Estimates for ideal, clean interfaces

[estimated r²SCAN+rVV10] Y₄C₅(010) with a Sr₂Ru₃O₁₀(100) overlayer: interface separation energy = 3.91 J/m2
[estimated r²SCAN+rVV10] Fm-3m PtIn2(110) on C2/m Pt3Si(10-1): interface separation energy = 2.57 J/m2